A fitted model's guesses for materials that may not exist.

* triclinic Li₄TiTe₆Ir₃Se₂ in P1, triclinic: ML-r2SCAN meta-GGA unscreened plasma energy of the conduction electrons 1.48 eV
* orthorhombic La₂AgGa₃ in Fmmm, orthorhombic: ML-r2SCAN meta-GGA unscreened plasma energy of the conduction electrons 2.85 eV
* rhombohedral Pa₃TaCrTe₄ in R3m, rhombohedral: ML-r2SCAN+rVV10 unscreened plasma energy of the conduction electrons 1.34 eV
* cubic MgCr₄S₈ in F4̄3m, cubic: ML-r2SCAN meta-GGA unscreened plasma energy of the conduction electrons 1.05 eV
* orthorhombic Al₃In₃Cu₄NiPt in Pmm2, orthorhombic: ML-r2SCAN meta-GGA unscreened plasma energy of the conduction electrons 6.64 eV
* trigonal Nb₄Li₂SiN in P3̄m1, trigonal: ML-r2SCAN meta-GGA unscreened plasma energy of the conduction electrons 3.61 eV
* tetragonal ScIrCa in P4/nmm, tetragonal: ML-r2SCAN meta-GGA unscreened plasma energy of the conduction electrons 2.54 eV
* rhombohedral La₃Pd₈In in R3m, rhombohedral: ML-r2SCAN meta-GGA unscreened plasma energy of the conduction electrons 2.27 eV
* NbPtCu4 in F-43m: ML-r2SCAN meta-GGA unscreened plasma energy of the conduction electrons 3.66 eV
* hexagonal Na₅Ca₃Pd in P6̄2m, hexagonal: ML-r2SCAN meta-GGA unscreened plasma energy of the conduction electrons 3.92 eV
* tetragonal ScTi₄Mn₅ in P4/mmm, tetragonal: ML-r2SCAN meta-GGA unscreened plasma energy of the conduction electrons 4.29 eV
* TiPt3Al2 in Pmmm: ML-r2SCAN meta-GGA unscreened plasma energy of the conduction electrons 4.65 eV
* hexagonal Zr₃Ga₂PtRh₁₀ in P6₃mc, hexagonal: ML-r2SCAN meta-GGA unscreened plasma energy of the conduction electrons 2.67 eV
* tetragonal La₄Y₈Si₂GeRh₃ in P4/mmm, tetragonal: ML-r2SCAN meta-GGA unscreened plasma energy of the conduction electrons 2.30 eV
* monoclinic V₅W₅Ni₂ in C2/m, monoclinic: ML-r2SCAN meta-GGA unscreened plasma energy of the conduction electrons 3.37 eV
* rhombohedral TmPd₄Zn₄ in R3, rhombohedral: ML-r2SCAN meta-GGA unscreened plasma energy of the conduction electrons 4.53 eV
* rhombohedral La₆NiPdNb₂ in R3, rhombohedral: ML-r2SCAN meta-GGA unscreened plasma energy of the conduction electrons 1.99 eV
* hexagonal MnIr₂Sb in P6₂22, hexagonal: ML-r2SCAN meta-GGA unscreened plasma energy of the conduction electrons 3.06 eV
* tetragonal NbZrB₃ in I4/m, tetragonal: ML-r2SCAN meta-GGA unscreened plasma energy of the conduction electrons 4.51 eV
* RhTi4Fe5 in P4/mmm: ML-r2SCAN meta-GGA unscreened plasma energy of the conduction electrons 4.07 eV
* orthorhombic ScZrSi in Pnma, orthorhombic: ML-r2SCAN meta-GGA unscreened plasma energy of the conduction electrons 2.23 eV
* orthorhombic InPtGeGa₂ in Imm2, orthorhombic: ML-r2SCAN meta-GGA unscreened plasma energy of the conduction electrons 5.44 eV
* tetragonal Pd₆AuHg₉Te₂ in P4̄m2, tetragonal: ML-r2SCAN+rVV10 unscreened plasma energy of the conduction electrons 3.53 eV
* cubic SnCu₄Bi in F4̄3m, cubic: ML-r2SCAN meta-GGA unscreened plasma energy of the conduction electrons 6.48 eV
* hexagonal Sr₂YIn₄GaCuAu₅ in P6̄m2, hexagonal: ML-r2SCAN meta-GGA unscreened plasma energy of the conduction electrons 4.62 eV
* orthorhombic GaNi₉Bi₂AsPt₆ in Pmmn, orthorhombic: ML-r2SCAN meta-GGA unscreened plasma energy of the conduction electrons 3.20 eV
* Pd8Ga2P in C2/m: ML-r2SCAN meta-GGA unscreened plasma energy of the conduction electrons 4.30 eV
* tetragonal FeTi₆Al in I4/mmm, tetragonal: ML-r2SCAN meta-GGA unscreened plasma energy of the conduction electrons 2.37 eV
* LaFe4Si2 in P4/nmm: ML-r2SCAN meta-GGA unscreened plasma energy of the conduction electrons 3.28 eV
* tetragonal Fe₂CoNi in P4/mmm, tetragonal: ML-r2SCAN meta-GGA unscreened plasma energy of the conduction electrons 6.96 eV
* La2Cu3AgPd7 in C2/m: ML-r2SCAN meta-GGA unscreened plasma energy of the conduction electrons 3.26 eV
* tetragonal BaMgN₅Ni₂ in P4/mmm, tetragonal: ML-r2SCAN meta-GGA unscreened plasma energy of the conduction electrons 2.12 eV